| Formula | Symmetry | Method | Predicted band gap [eV] |
|---|---|---|---|
| Al2 Ca3 P4 | Pnnm | ML-r2SCAN+rVV10 | 1.20 |
| C3 O15 Pb5 Ti2 | P-31m | ML-r2SCANh | 3.52 |